Values estimated by a neural network for known or invented materials (not simulated directly).

[ML-r2SCAN] ZnSbTeAsPd2 in R3m: resistivity at 300 K = 40.7 μΩ cm
[ML-r2SCAN with HSE06 band edges] ZrIr2/ZnSe(110) stack (remark: this method failed a lab check): electron barrier = 0.67 eV
[ML-r2SCAN] F5K2NaOTi in I4mm: mean electron mass = 21.9 electron masses
[ML-r2SCAN+rVV10] InNd2O6Sc in P21 (remark: 4f levels left out): estimated band gap = 4.58 eV
[ML-r2SCAN+rVV10] orthorhombic TlF(001)/hexagonal TaGe2(10-10) stack, coincidence cell 4 (remark: this method failed a lab check): work of separation = 1.21 J/m²
[ML-r2SCAN+rVV10 with HSE06 band edges] ordered SrSe0.8S0.2 in I4/mmm, Se self-interstitial, defect formation energy minimized over growth conditions (remark: further charges may be stable): formation energy with Fermi level in mid gap = 1.80 eV
[ML-r2SCAN] Al4Co6Fe2Ni3Sc in P1: bulk modulus = 169 GPa
[ML-r2SCAN+rVV10 with HSE06 band edges] tetragonal Zn3P2(001) covered by cubic NaCl(100): valence offset (film less substrate) = -4.69 eV
[ML-RPBE] Al5BaMg7(110) surface in Imm2: work function = 3.32 eV
[ML-r2SCAN+rVV10 with HSE06 band edges] Ba2GaTe5Y in Cmc21, Mg-for-Ga substitution, defect formation energy minimized over growth conditions (remark: further charges may be stable): formation energy with Fermi level in mid gap = 0.28 eV
[ML-r2SCAN+rVV10] a-(Zr0.71Hf0.22Si0.07)O2 (remark: a learned potential made the glass): formation energy = -3.63 eV/atom
[ML-r2SCAN+rVV10] hexagonal CuScO2(10-10)/trigonal Er2O2Se(0001) stack (remark: this method failed a lab check): work of separation = 1.20 J/m²
[ML-HSE06] CaNb2O6 in C2/m, (010) surface, from the bulk band edges: ionization potential = 7.96 eV
[ML-r2SCAN+rVV10] Br2Hg2S2Sn in P21/c: mean electron mass = 0.63 electron masses
[ML-HSE06 with spin–orbit coupling] Zn0.1875Cd0.0625Mg0.75Te/HgxCd1−xTe (x = 0.6875) heterostructure, coherently strained to (001)-oriented InAs0.3125Sb0.6875 (remark: this method failed a lab check): hole barrier from the first layer into the second = -0.84 eV
[ML-r2SCAN+rVV10 with HSE06 band edges] cubic Rb2Se(111) covered by tetragonal Zr9S2(110) (remark: this method failed a lab check): electron barrier = -0.11 eV
[ML-r2SCAN] Ga3O8Re in P21/c: shear modulus = 82 GPa
[ML-r2SCAN] MnPd8Pt2(011) surface in C2/m: work function = 4.78 eV
[ML-r2SCAN+rVV10 with HSE06 band edges] Ag(100)–monolayer WSe2 interface (remark: this method failed a lab check): electron barrier = 0.59 eV
[ML-r2SCAN with hybrid band edges] amorphous La1O0.91N0.39 on GaN (remark: a learned potential made the glass; this method failed a lab check): electron barrier = 0.48 eV
[ML-HSE06] As2HgSe4 in P21/c: electronic permittivity = 8.6
[ML-HSE06 with spin–orbit coupling] InxGa1−xSb (x = 0.3125)/AlxGa1−xSb (x = 0.3125) heterostructure, coherently strained to (001)-oriented In0.43Ga0.57As (remark: this method failed a lab check): hole barrier from the first layer into the second = 0.26 eV
[ML-r2SCAN+rVV10 with HSE06 band edges] P4/mmm TiAl(101) on P-4m2 Ga2AsP(100) [zincblende (110)] (remark: this method failed a lab check): electron barrier = 0.81 eV
[ML-r2SCAN] Al3Bi6CoTa6Ti10 in Pm-3: bulk modulus = 129 GPa